Calculated results with some random noise added

- HfO2 (Pca21), O vacancy: approximate HSE (2+/+) thermodynamic transition level above the valence band edge 4.03 eV